Estimated by a model fitted to DFT

- film of tetragonal MoO₂(100) on PtF₄(100): surrogate r²SCAN+rVV10 (remark: this method failed a lab check: work of separation) work of separation 2.03 J/m²
- film of TiIr₃(100) on Pt(100): surrogate r²SCAN+rVV10 work of separation 6.87 J/m²
- NiAl(110) on baddeleyite-structured ZrO₂(1̄11): surrogate r²SCAN+rVV10 (remark: this method failed a lab check: a work of adhesion's change between two substrates) work of separation 1.01 J/m²
- film of SrHfO₃(101) on cubic CsPbBr₃(100): surrogate r²SCAN+rVV10 work of separation 1.1 J/m²